{"formula": "Si(111) with a HfIr3 overlayer, with As segregated at the interface", "xc": "ML-r2SCAN with HSE06 band edges", "remark": "this method failed a lab check", "Ec − EF at the interface [eV]": 0.51}
{"formula": "PdSn(20-21)", "sg": "P6/mmm", "xc": "ML-r2SCAN", "surface energy σ [J m⁻²]": 1.01}